Approximate values: calculated results with some random noise added.

Property: hole barrier from the lower sheet into the upper; system: a bilayer with MoTeS on top of WTeS (remark: this method failed a lab check: barrier for holes); approximate r2SCAN+rVV10 with HSE06 band edges value: about 0.32 eV.
Based on approximate HSE06 + spin-orbit coupling, the segregation energy from the bulk for silicon contacted by amorphous Mo$_{0.33}$Si$_{0.67}$ (sample 4) with Sb in place of Si at site 1 of plane 2 (4 neighboring Si atoms) is estimated at -1.0 eV.
Note that the approximate HSE binding energy (positive if they attract) (between neutral defects) for Li on Zn's site next to interstitial Li in wurtzite ZnO (P63mc) (remark: a level of Li_Zn(0) may be missing; Li_Zn probably holds its hole too weakly here) is 4.01 eV.
The approximate r2SCAN (VASP, on a learned potential's structure, cutoff ev: 450, mesh ang: 32) value of the segregation energy per defect for a Σ11(332) grain boundary in Ir with Cl for its roomy atom and Cl for its tight atom is about -3.0 eV.
Entry for the zinc-hydrogen pair (Zn$_{In}$–H$_{i}$) in bixbyite indium oxide (Ia$\bar{3}$, No. 206): approximate HSE binding energy (positive if they attract) (between neutral defects) = about 3.08 eV.
Our approximate r²SCAN estimate of the segregation energy (from the interior of Ge) for substitutional C on Ge or Si sites at the Ge/Si(110) interface (0.8 x 10^14 cm^-2) is -0.34 eV.
If you need the valence offset (film less substrate) for an orthorhombic YF$_3$(010)/cubic ZnS(110) stack, approximate r2SCAN+rVV10 with HSE06 band edges gives about -4.3 eV.
For the segregation energy from the bulk of Sn for Si in plane 4 (site 1, with 4 Si as neighbours) at a contact of amorphous Mo0.33Si0.67 on Si, sample 3, approximate r2SCAN (VASP, relaxed, force limit: 0.01, spin orbit: False) yields 0.15 eV.
Q: What is the approximate r²SCAN solute-vacancy binding energy (positive if they attract) for vacancy-assisted diffusion of substitutional vanadium on gold sites in fcc gold (Fm$\bar{3}$m, No. 225)? A: 0.02 eV.
Within the approximate r2SCAN with HSE06 band edges approximation, the electron barrier for the interface between Pt$_3$Zn and 6H-SiC(000$\bar{1}$) (remark: this method failed its lab check) takes the value 0.83 eV.
For Ti on Hf's site next to Zr on Hf's site in monoclinic HfO2 (P21/c), the binding energy (positive if they attract) (Ti_Hf(0) + Zr_Hf(0) → Ti_Hf–Zr_Hf(0)) expected from approximate r²SCAN is about 0.26 eV.
